Hf2SN2 (space group I4/mmm), N_i, under the most favorable growth conditions for the defect | ML-r2SCAN with HSE06 band edges (remark: further charges may be stable) | midgap formation energy 3.68 eV